Rough figures, taken from calculations and perturbed at random

## 4H-SiC (space group P63mc), Sc on Si's site next to interstitial O
approximate hybrid DFT (HSE06) results
remark: at or just beyond a band edge in HSE06
(+2/+1) level relative to the valence band maximum: -0.47 eV

## alpha-Al2O3 (space group R-3c), C on Al's site next to Si on Al's site
approximate hybrid DFT (HSE06) results
remark: C_Al–Si_Al(-2) has rearranged away from the named sites; the host may rearrange around C_Al–Si_Al(-2); C_Al–Si_Al(-3) has rearranged away from the named sites; the host may rearrange around C_Al–Si_Al(-3)
(-2/-3) level relative to the valence band maximum: 5.88 eV

## m-ZrO2, V_Zr-H_i complex
approximate hybrid DFT (HSE06) results
remark: the host may rearrange around v_Zr–H_i(+1); the host may rearrange around v_Zr–H_i(0)
(+1/0) level relative to the valence band maximum: 1.28 eV

## molybdenite (MoS2) (space group #194), P_S-Ti_Mo complex
approximate hybrid DFT (HSE06) results
(-1/-2) level relative to the valence band maximum: 0.63 eV